# Surrogate-model predictions for materials that may not exist (not simulated directly)

| Crystal | Theory | Conduction offset (film less substrate) [eV] |
|---|---|---|
| Pmmm KAuO2(011) on Pmc21 AlInN2(100) [wurtzite (11-20)] | ML-r²SCAN+rVV10 with HSE06 band edges | -0.84 |
| CdAs2 (100) [I4122] covered by CdZnTe2 (100) [P-4m2] [zincblende (110)] | ML-r²SCAN+rVV10 with HSE06 band edges | 0.47 |
| BaSnO3 (100) [Pm-3m] covered by Na2S5 (110) [Pnma] | ML-r²SCAN+rVV10 with HSE06 band edges | 1.74 |
| MgS (100) [Fm-3m] covered by MgS (100) [Fm-3m], coincidence cell 2 | ML-r²SCAN+rVV10 with HSE06 band edges | -0.03 |
| NiF2 (110) [P42/mnm] covered by Zr2N2S (0001) [P63/mmc] | ML-r²SCAN+rVV10 with HSE06 band edges | -2.05 |
| InSe (0001) [P-6m2] covered by ScAlN2 (110) [Pmc21] [wurtzite (10-10)] | ML-r²SCAN+rVV10 with HSE06 band edges | 3.41 |
| AuI (001) [P42/ncm] covered by ZnAl2Te4 (100) [I-4], coincidence cell 2 | ML-r²SCAN+rVV10 with HSE06 band edges | -1.01 |
| MoSe2 (0001) [P63/mmc] covered by BaI2 (100) [Pnma] | ML-r²SCAN+rVV10 with HSE06 band edges | 1.04 |